{"formula": "glassy SiAlBaHfOxNy (Si:Al:Ba:Hf = 71:12:10:7, O:N = 57:43)", "xc": "ML-r2SCAN with HSE06's shift", "remark": "a learned potential made the glass; this method failed a lab check", "estimated Tauc gap [eV]": 4.5}
{"formula": "scandium indium cobalt silicide (Sc3InCo2Si4)", "sg": "C2/m", "xc": "ML-PBEsol", "bulk modulus [GPa]": 127}
{"formula": "Ca2Er6Mg8Ge3Ir2", "sg": "P2/m", "xc": "ML-r2SCAN", "resistivity at 300 K [μΩ cm]": 54}
{"formula": "Te8Mo4W12Se21S3", "sg": "P21", "case": "Fe on W's site, in the growth that favours it most", "xc": "ML-r2SCAN+rVV10 with HSE06 band edges", "remark": "further charges may be stable", "formation energy with Fermi level in mid gap [eV]": 1.8}
{"formula": "yttrium hafnium oxide (Y2HfO5)", "sg": "Cmcm", "xc": "ML-HSE06", "electronic permittivity": 3.4}
{"formula": "intermetallic VNi2Rh6(31-2)", "sg": "C2/m", "xc": "ML-RPBE", "work function [eV]": 4.8}
{"formula": "Ir6Be5Ac2", "sg": "P-62m", "case": "Ac and Ir on each other's sites, charge: 0", "xc": "ML-r2SCAN", "energy to exchange two nearby atoms [eV]": 4.7}
{"formula": "intermetallic MoRe3(10-11)", "sg": "R-3m", "xc": "ML-r2SCAN", "work function [eV]": 4.6}
{"formula": "dysprosia", "sg": "Pnma", "xc": "ML-HSE06", "electronic permittivity": 4.2}
{"formula": "ErSb/InAs(001) interface", "xc": "ML-r2SCAN with HSE06 band edges", "remark": "this method failed a lab check; 4f levels left out", "electron barrier [eV]": -0.5}
{"formula": "beryllium zinc selenide (BeZn3Se4)", "sg": "I-42m", "case": "Be–Zn antisite pair, charge: 0", "xc": "ML-r2SCAN", "energy to exchange two nearby atoms [eV]": 0.0}
{"formula": "Sn(100)/La2SiO5(100) stack", "xc": "ML-r2SCAN+rVV10 with HSE06 band edges", "electron barrier [eV]": 2.6}
{"formula": "Ca3GeO", "sg": "Pm-3m", "xc": "ML-r2SCAN", "mean linear thermal expansion at 300 K [ppm/K]": 15}
{"formula": "Sc5Si3N(21-32)", "sg": "P63/mcm", "xc": "ML-r2SCAN", "work function [eV]": 3.4}
{"formula": "sodium nitride (Na3N2)", "sg": "P-3m1", "xc": "ML-r2SCAN", "bulk modulus [GPa]": 20}
{"formula": "magnesium cadmium sulfide (Mg2CdS3)", "sg": "P-3m1", "xc": "ML-HSE06", "estimated band gap [eV]": 2.9}